Values estimated by a neural network for materials that may not exist

1. CaGeHfInOZr₂ [P4mm, no. 99]: ML-DFT-r2SCAN predicted E_gap 0.00 eV
2. a-Se-Ge-Si-Sb (35 at.% Ge, 18 at.% Si and 5 at.% Sb, balance Se): ML-r²SCAN with HSE06's shift (remark: a learned potential made the glass; this method failed a lab check) predicted optical band gap (Tauc) 0.93 eV
3. Mo host with O solute at T = 600 K: ML-DFT-r2SCAN grain boundary segregation free energy -2.68 eV
4. antimony [R3̄m, no. 166], dilute Ag dopant: ML-r²SCAN+rVV10 solution energy relative to the elemental solute 0.87 eV
5. magnesium palladium arsenide Mg₂Pd₆As [Immm, no. 71], (031)-oriented surface: ML-DFT-r2SCAN workfunction 4.52 eV
6. bilayer TeI2: ML-r²SCAN+rVV10 (remark: this method failed a lab check) W_sep 0.220 J m⁻²
7. yttrium aluminum tantalum oxide Y₂AlTaO₆ [P2₁/c, no. 14]: ML-r²SCAN+U and HSE06 static εr 18.4
8. CdS [F-43m], (110) surface: an ML model of the study of adsorption in HSE06+D4 (starting from r²SCAN+rVV10's structures) energy change on hydrogen adsorption using the HSE06 hybrid functional with Grimme's D4 dispersion 1.27 eV
9. tetragonal FePd(001)/TiO₂(110) (P4₂/mnm) interface: ML-r²SCAN+rVV10 (remark: this method failed a lab check) ideal work of separation 1.89 J m⁻²
10. MgTe₀.₄₃₇₅S₀.₅₆₂₅–InP heterointerface, strained to In₀.₈₇₅Ga₀.₁₂₅P (001): ML-HSE06 + spin-orbit coupling (remark: this method failed a lab check) barrier height for holes going from MgS₀.₅₆₂₅Te₀.₄₃₇₅ to InP -0.34 eV
11. La9Be4Zn12Ge14 [P-3m1]: ML-DFT-r2SCAN shear modulus 51 GPa
12. In₀.₆₈₇₅Al₀.₂₅Ga₀.₀₆₂₅P–InP heterointerface, strained to GaAs (001): ML-HSE06 + spin-orbit coupling (remark: this method failed a lab check) barrier height for electrons going from In₀.₆₈₇₅Al₀.₂₅Ga₀.₀₆₂₅P to InP -0.38 eV
13. hexagonal PbI₂(0001) [4H polytype] contacted by orthorhombic PtSi(011): ML-r²SCAN+rVV10 with HSE06 band edges (remark: this method failed a lab check) n-type barrier height 0.00 eV
14. 1L GaSe contacted by CoSi₂(111): ML-r²SCAN+rVV10 rigid work of separation 0.32 J m⁻²
15. platinum gallium boride Pt₆Ga₂B [Fm3̄m, no. 225]: ML-DFT-r2SCAN Drude plasma frequency 3.50 eV
16. rubidium hydrosulfide [R3̄m, no. 166], (213̄1)-oriented surface, from the bulk band edges: ML-DFT-HSE06 ionization energy 5.04 eV